Estimates, from a fitted model

Columns: ML-estimated total thermal conductivity [W/(m K)]; ML-estimated Debye temperature θ_D [K]; ML-estimated Young's modulus E [gigapascals]; ML-estimated volume per atom [Å³]; ML-estimated ΔH_f [eV/atom]
Na₃NbS₄ is 1.23 240 27.7 22.9 -1.27
TmTe₃Ge is 1.18 170 40.3 31.5 -0.80
Sm₂Se₂O₇ is 2.15 340 99 14.20 -2.42
Sc₀.₉₈Yb₀.₀₂BO₃ is 20.5 710 216 10.08 -3.37
Ag₅C₆Se₆ is 1.10 180 33.1 19.14 0.33
Ni(AsO₄)Cl is 3.83 370 88 13.65 -1.17
Ag₇SbTeC₃O₁₅ is 0.83 230 42.1 13.21 -0.95
Ag₃Se₄ is 2.66 160 31.9 23.1 -0.06
Zn₀.₇₄Cd₀.₂₆Se is 3.91 240 65 24.0 -0.82
Cd₂Ge [Fm3̄m, cubic] is 17.6 230 65 22.8 0.01
MgGe₂ZnAs₄ [I4̄, tetragonal] is 5.9 310 84 23.5 -0.27
Gd₂CdTe₄ [Fd3̄m, cubic] is 1.22 160 41.5 34.3 -1.29
AlS is 11.6 320 53 20.9 -1.22
LuAsSe₄ is 1.52 190 44.0 25.7 -0.84
Cd₀.₂₇Mn₀.₇₃Te [F4̄3m, cubic] is 2.14 160 31.6 31.5 -0.50
Li₃GaP₂ is 6.1 500 100 16.35 -0.74
CdGa₂GeS₆ [R3, rhombohedral] is 1.47 270 56 22.4 -0.79
Rb₄Sn₉ is 0.98 150 22.9 38.2 -0.26
CrGe₂ [P6₂22, hexagonal] is 4.07 480 225 14.31 -0.04
Ag₂NCl₀.₉₈F₀.₀₂O₃ is 0.52 150 19.0 15.22 -0.29
CrSnSe₃ is 1.64 210 49.9 23.3 -0.57
TlSb₂.₅₅Bi₀.₄₅S₅ is 0.64 180 34.8 25.5 -0.33
VBeSb is 17.6 360 137 15.84 -0.19
Nd3AlO6 [Cmc21] is 2.61 410 156 14.56 -3.70
BAs₂ [P2₁/c, monoclinic] is 36.4 420 149 16.58 -0.11
Ba3LaRhO6 is 1.09 310 114 16.76 -2.74
Hg₀.₅₂Cd₀.₄₈Te is 1.23 140 38.0 33.8 -0.32
PdI₈C₂Cl₄ is 1.03 100 11.3 34.7 -0.04
KP₂ [C2/m, monoclinic] is 1.64 240 23.4 27.3 -0.46
Al₂Rh is 43.8 470 206 14.73 -0.82
Ca1.004Mg0.982Fe0.011Mn0.003C2O5.4S0.6 is 4.26 490 87 12.14 -2.24
HfCoF₆ is 2.39 290 48.6 15.35 -3.35